| compound | symmetry | theory | high-frequency dielectric constant ε_∞ |
|---|---|---|---|
| Tb2Ge2O7 | Fd-3m | ML-hybrid DFT (HSE06) | 3.92 |